These calculated values have been blurred a little, so none is exact

α-quartz SiO<sub>2</sub>, Li<sub>i</sub> migration, +1 charge state; approximate DFT (r2SCAN); migration barrier (along [0 0 1]) 0.13 eV
monoclinic HfO<sub>2</sub>, complex formed by Cu at an interstitial site and a N atom occupying an O lattice site; approximate hybrid DFT (HSE06) (remark: N_O–Cu_i(+5) may not be converged; the host may rearrange around N_O(+3)); binding energy (positive if they attract) (N_O(+3) + Cu_i(+2) → N_O–Cu_i(+5)) -0.83 eV
Ga1 P1, complex formed by a Ga-site vacancy and a N atom occupying a P lattice site; approximate hybrid DFT (HSE06) (remark: N_P–v_Ga can rearrange into a lower defect; v_Ga can rearrange into a lower defect); binding energy (positive if they attract) (Fermi level at the conduction band's bottom) 0.67 eV
Cd1 Te1, complex formed by a P atom occupying a Te lattice site and an As atom occupying a Te lattice site; approximate hybrid DFT (HSE06); binding energy (positive if they attract) (between neutral defects) 0.52 eV